Estimated by a model fitted to DFT

film of monoclinic Ga2O3 (100) on PtGeSe (100) by estimated r2SCAN+rVV10 -> interfacial work of separation 0.67 J m⁻²
film of hexagonal La (0001) on TiAl3 (101) by estimated r2SCAN+rVV10 -> interfacial work of separation 2.67 J m⁻²
Cu(001) on MgGa2O4(001) (spinel structure) by estimated r2SCAN+rVV10 (remark: this method failed a lab check: a work of adhesion's change between two substrates) -> interfacial work of separation 0.95 J m⁻²
film of NbSe2 (0001) on LaOBr (001) by estimated r2SCAN+rVV10 (remark: this method failed a lab check: work of separation) -> interfacial work of separation 0.22 J m⁻²
film of HfMo2 (110) on Ti5Te4 (100) by estimated r2SCAN+rVV10 -> interfacial work of separation 2.15 J m⁻²
film of TiAl (101) on Ba5Ta4O15 (0001) by estimated r2SCAN+rVV10 (remark: this method failed a lab check: work of separation) -> interfacial work of separation 1.09 J m⁻²
film of AlInAs2 (100) [zincblende (110)] on tetragonal GeO2 (110) by estimated r2SCAN+rVV10 -> interfacial work of separation 0.85 J m⁻²
film of Ni3Sn4 (001) on MgS (100) by estimated r2SCAN+rVV10 (remark: this method failed a lab check: work of separation) -> interfacial work of separation 0.53 J m⁻²
R-3m NaInS2(10-14) on I4/mcm RbN3(112) by estimated r2SCAN+rVV10 -> interfacial work of separation 0.33 J m⁻²
film of Cu6Sn5 (100) on Al (111) by estimated r2SCAN+rVV10 -> interfacial work of separation 1.63 J m⁻²
film of V3B2 (201) on Co2MnGe (110) by estimated r2SCAN+rVV10 -> interfacial work of separation 5.23 J m⁻²
film of Cu2GeTe3 (101) on Ba4Sb2O (001) by estimated r2SCAN+rVV10 (remark: this method failed a lab check: work of separation) -> interfacial work of separation 0.89 J m⁻²
I4/mmm NbGa3(001) on I4/mcm TlInSe2(211) by estimated r2SCAN+rVV10 (remark: this method failed a lab check: work of separation) -> interfacial work of separation 1.09 J m⁻²
film of BaMoO3 (100) on LaMg2 (100) by estimated r2SCAN+rVV10 -> interfacial work of separation 2.22 J m⁻²
film of Li2O (111) on GaAs (110) by estimated r2SCAN+rVV10 -> interfacial work of separation 0.3 J m⁻²
Be(0001) on TiN(110) (rock salt structure) by estimated r2SCAN+rVV10 (remark: this method has passed no lab check, and failed one on pairs that react) -> interfacial work of separation 2.86 J m⁻²
I4/mcm Ta2Ni(211) on P-6m2 ZrTe(11-20) by estimated r2SCAN+rVV10 -> interfacial work of separation 2.87 J m⁻²
Ce(001) on CaMoO4(001) (scheelite structure) by estimated r2SCAN+rVV10 (remark: this method failed a lab check: a work of adhesion's change between two substrates) -> interfacial work of separation 2.15 J m⁻²
film of HoTl (110) on RuO2 (110) by estimated r2SCAN+rVV10 -> interfacial work of separation 3.99 J m⁻²
film of KI (110) on BaPbO3 (121) by estimated r2SCAN+rVV10 -> interfacial work of separation 0.43 J m⁻²
Pm-3m Ti3AlN(100) on Im-3m Li(110) by estimated r2SCAN+rVV10 -> interfacial work of separation 1.7 J m⁻²
film of Mo2N (101) on Rb2Se (111) by estimated r2SCAN+rVV10 (remark: this method failed a lab check: work of separation) -> interfacial work of separation 0.5 J m⁻²
film of AcOCl (001) on CaIn2P2 (10-10) by estimated r2SCAN+rVV10 -> interfacial work of separation 0.2 J m⁻²
Pm-3m Ti3AlC(100) on P4/mmm BaNb7O9(001) by estimated r2SCAN+rVV10 -> interfacial work of separation 3.41 J m⁻²
Fm-3m Al(100) on Fm-3m Ir(100) by estimated r2SCAN+rVV10 -> interfacial work of separation 6.5 J m⁻²
film of Pd (100) on InAs (100) by estimated r2SCAN+rVV10 (remark: this method failed a lab check: work of separation) -> interfacial work of separation 3.29 J m⁻²
film of AuSn (0001) on CaZnF4 (112) by estimated r2SCAN+rVV10 (remark: this method failed a lab check: work of separation) -> interfacial work of separation 0.48 J m⁻²
film of AgAlS2 (110) on Sr2Sn (001) by estimated r2SCAN+rVV10 -> interfacial work of separation 1.1 J m⁻²
film of Nb5Ge3 (110) on Ti (0001) by estimated r2SCAN+rVV10 -> interfacial work of separation 4.49 J m⁻²
film of InGaP2 (001) [zincblende (100)] on RbGeI3 (110) by estimated r2SCAN+rVV10 -> interfacial work of separation 0.27 J m⁻²
film of Co2FeSi (100) on TmNiSb (100) by estimated r2SCAN+rVV10 (remark: this method failed a lab check: work of separation) -> interfacial work of separation 3.22 J m⁻²
film of CaAg (010) on BaCu2S2 (001) by estimated r2SCAN+rVV10 (remark: this method failed a lab check: work of separation) -> interfacial work of separation 1.94 J m⁻²